Machine-learning estimates for materials that may not exist.

We ran ML-r2SCAN+rVV10 on BeNiSe2 (P-4m2) (at 300 K) and found that its κL (isotopically pure) is 41 W m⁻¹ K⁻¹.

We ran ML-r2SCAN+rVV10 on Cs2KNaZnTe4 (C2/c) and found that its CBM effective mass is 0.58 m0.

When LaAs8Pt4 (I4/mmm, #139) is calculated with ML-r2SCAN meta-GGA, the estimated band gap is 0.00 eV.

When a neutral O-site vacancy in Sr2ZnGe2O7 melilite (O-rich) is calculated with ML-HSE06 hybrid DFT, the E_form is 3.25 eV.

We ran ML-r2SCAN meta-GGA on RhIrZn2 (Fm-3m, #225) and found that its Drude plasma frequency is 7.37 eV.

When tetragonal ZrS(001) grown on orthorhombic InGaN2(110) [wurtzite (10-10)] is calculated with ML-r2SCAN+rVV10 (remark: this method failed a lab check), the interface separation energy is 1.34 J/m2.

We ran ML-r2SCAN+U+rVV10 on a learned potential's paths on diffusion of interstitial Fe in FrFe2Cl7 (P2/c, #13) (ion charge: 1, path: the easiest) and found that its barrier height for migration is 1.03 eV.

When La36W5O66(SeO6) (P-1, #2) is calculated with ML-HSE06 hybrid DFT, the estimated band gap is 4.26 eV.

When amorphous Ti81Ir15B4 oxynitride with 49% N is calculated with ML-r2SCAN with HSE06's shift (remark: a learned potential made the glass; this method failed a lab check), the estimated Eg (Tauc) is 2.84 eV.

We ran ML-r2SCAN meta-GGA on Y4SiMoPS5 (C2) and found that its G is 47.8 GPa.

When In0.25Ga0.75P/GaAs0.5625P0.4375 on AlAs0.4375P0.5625(001) is calculated with ML-HSE06 + spin-orbit coupling (remark: this method failed a lab check), the CBO (GaAs0.5625P0.4375 relative to In0.25Ga0.75P) is 0.05 eV.

We ran ML-r2SCAN meta-GGA on Mg2V3Ge4 (P-3) and found that its αV/3 at room temperature is 13.8 ×10⁻⁶ K⁻¹.